Surrogate-model predictions

ML-r2SCAN+rVV10 run on Cr(110) in contact with BeO(10−10) (wurtzite structure) (remark: this method failed a lab check: a work of adhesion's change between two substrates) finished: work of separation = 1.4 J/m²
ML-r2SCAN+rVV10 run on film of tetragonal Nb5Se4(110) on L12 ThRh3(110) finished: work of separation = 2.58 J/m²
ML-r2SCAN+rVV10 run on film of tetragonal Pd4Se(100) on fluorite-type DyH2(110) finished: work of separation = 3.12 J/m²
ML-r2SCAN+rVV10 run on film of hexagonal NiAs(10-11) on rhombohedral InSe(0001) (remark: this method failed a lab check: work of separation) finished: work of separation = 0.66 J/m²
ML-r2SCAN+rVV10 run on film of cubic TaC(100) on rhombohedral TlSbTe2(0001) (remark: this method failed a lab check: work of separation) finished: work of separation = 0.49 J/m²
ML-r2SCAN+rVV10 run on film of full-Heusler Co2FeAl(110) on monoclinic TaSe3(001) finished: work of separation = 1.76 J/m²
ML-r2SCAN+rVV10 run on I4/mmm In(110) on Fm-3m Ac(110) finished: work of separation = 2.04 J/m²
ML-r2SCAN+rVV10 run on film of hexagonal Pt2B(0001) on B2 TmTl(111) finished: work of separation = 3.5 J/m²
ML-r2SCAN+rVV10 run on film of tetragonal TiAl(110) on monoclinic CoGe(001) finished: work of separation = 4.35 J/m²
ML-r2SCAN+rVV10 run on P-31m PbSb2O6(10-12) on Pm-3m Ca3SnO(110) finished: work of separation = 2.48 J/m²
ML-r2SCAN+rVV10 run on film of hexagonal NdGa2(10-11) on rhombohedral RbHoSe2(0001) (remark: this method failed a lab check: work of separation) finished: work of separation = 0.34 J/m²
ML-r2SCAN+rVV10 run on Ni(111) in contact with MoB(112) (α-MoB structure) (remark: this method has passed no lab check, and failed one on pairs that react) finished: work of separation = 4.46 J/m²
ML-r2SCAN+rVV10 run on C2/m As2Te3(001) on Fm-3m BaO(100) finished: work of separation = 0.57 J/m²
ML-r2SCAN+rVV10 run on I4/mcm W5Si3(101) on P63/mmc BaNiO3(10-10) (remark: this method failed a lab check: work of separation) finished: work of separation = 2.99 J/m²
ML-r2SCAN+rVV10 run on film of rhombohedral Ni3Se2(10-11) on tetragonal Ta2B(211) finished: work of separation = 3.14 J/m²
ML-r2SCAN+rVV10 run on film of NaCl-type InTe(111) on matlockite-type BaHBr(001) (remark: this method failed a lab check: work of separation) finished: work of separation = 0.23 J/m²